Estimates for ideal, clean interfaces

## cubic Cu3Au(110) on a pyrite CoS2(100) substrate
ML-r2SCAN+rVV10 results
work of separation: 1.73 J m-2

## tetragonal Th2N2Te(103) on a cubic Li2Te(111) substrate
ML-r2SCAN+rVV10 results
work of separation: 0.67 J m-2

## rhombohedral NaHoS2(10-14) on a t-ZrO2(001) substrate
ML-r2SCAN+rVV10 results
work of separation: 0.73 J m-2

## CuAu(101)–rock salt-structured KBr(001) interface
ML-r2SCAN+rVV10 results
remark: this method failed a lab check: a work of adhesion's change between two substrates
work of separation: 0.48 J m-2

## tetragonal Ta3B2(110) on a rhombohedral IrF3(0001) substrate
ML-r2SCAN+rVV10 results
remark: this method failed a lab check: work of separation
work of separation: 5.49 J m-2

## orthorhombic YGe3(010) on a cubic Ti2C(100) substrate
ML-r2SCAN+rVV10 results
work of separation: 2.84 J m-2

## Cmmm Nb5B6(010) on Pa-3 MgSe2(100)
ML-r2SCAN+rVV10 results
remark: this method failed a lab check: work of separation
work of separation: 2.94 J m-2

## I4/mcm Mo5Si3(100) on Fm-3m NaI(100)
ML-r2SCAN+rVV10 results
remark: this method failed a lab check: work of separation
work of separation: 0.74 J m-2

## tetragonal TaAs(001) on a rhombohedral BaTiF6(10-10) substrate
ML-r2SCAN+rVV10 results
remark: this method failed a lab check: work of separation
work of separation: 0.77 J m-2

## cubic CoSi2(110) on a tetragonal Ca4As2O(001) substrate
ML-r2SCAN+rVV10 results
remark: this method failed a lab check: work of separation
work of separation: 1.12 J m-2

## hexagonal AuSn(0001) on a CrB-type NiB(110) substrate
ML-r2SCAN+rVV10 results
work of separation: 2.23 J m-2

## Cmcm ScSi(010) on P63/mmc AlTi4N3(0001)
ML-r2SCAN+rVV10 results
work of separation: 2.92 J m-2

## hexagonal Tc(0001) on an orthorhombic Pd3B(001) substrate
ML-r2SCAN+rVV10 results
work of separation: 3.95 J m-2

## rock-salt ThGe(100) on an orthorhombic WTe2(001) substrate
ML-r2SCAN+rVV10 results
work of separation: 0.75 J m-2

## Ni(111)–wolframite-structured MgWO4(010) interface
ML-r2SCAN+rVV10 results
remark: this method failed a lab check: a work of adhesion's change between two substrates
work of separation: 0.89 J m-2

## orthorhombic Nb3B4(101) on an orthorhombic Sr2SnS4(010) substrate
ML-r2SCAN+rVV10 results
remark: this method failed a lab check: work of separation
work of separation: 2.15 J m-2

## body-centered cubic Li(110) on a hexagonal Zr5Al3C(10-11) substrate
ML-r2SCAN+rVV10 results
work of separation: 1.87 J m-2

## TiAl3-type NbGa3(001) on a TaN(11-20) [P-6m2] substrate
ML-r2SCAN+rVV10 results
work of separation: 3.42 J m-2

## cubic TaC(100) on a tetragonal MnO2(101) substrate
ML-r2SCAN+rVV10 results
remark: this method failed a lab check: work of separation
work of separation: 2.28 J m-2

## CsCl-type TiRe(100) on a NaCl-type GdSb(100) substrate
ML-r2SCAN+rVV10 results
work of separation: 3.33 J m-2

## β-Co(110) on a face-centered cubic Al(100) substrate
ML-r2SCAN+rVV10 results
work of separation: 4.15 J m-2

## Zn(0001) on NaCl(110) (rock salt structure)
ML-r2SCAN+rVV10 results
remark: this method failed a lab check: a work of adhesion's change between two substrates
work of separation: 0.4 J m-2

## tetragonal GeO2(100) on a cubic PbS(110) substrate
ML-r2SCAN+rVV10 results
work of separation: 0.72 J m-2

## cubic HfC(100) on a cubic RhSi(110) substrate
ML-r2SCAN+rVV10 results
work of separation: 2.74 J m-2

## body-centered cubic Mo(110) on a rhombohedral double perovskite Ba2BiSbO6(0001) substrate
ML-r2SCAN+rVV10 results
remark: this method failed a lab check: work of separation
work of separation: 1.37 J m-2

## R-3m KHoS2(0001) on P-3m1 MgBr2(0001)
ML-r2SCAN+rVV10 results
work of separation: 0.19 J m-2

## hexagonal Zr3Al3C5(0001) on a tetragonal CoGa3(111) substrate
ML-r2SCAN+rVV10 results
work of separation: 2.34 J m-2

## tetragonal NbTe4(110) on a cubic TiW(100) [bcc (100)] substrate
ML-r2SCAN+rVV10 results
work of separation: 2.87 J m-2

## cubic LuS(100) on a body-centered cubic Mo(100) substrate
ML-r2SCAN+rVV10 results
work of separation: 2.45 J m-2

## rhombohedral BiAlO3(11-20) on a cubic CdSe(110) substrate
ML-r2SCAN+rVV10 results
work of separation: 0.79 J m-2

## I4/mcm CoSn2(101) on I-42d AgAlTe2(101)
ML-r2SCAN+rVV10 results
remark: this method failed a lab check: work of separation
work of separation: 0.62 J m-2

## I41/amd Sn(110) on Pmmn RuB2(001)
ML-r2SCAN+rVV10 results
work of separation: 2.48 J m-2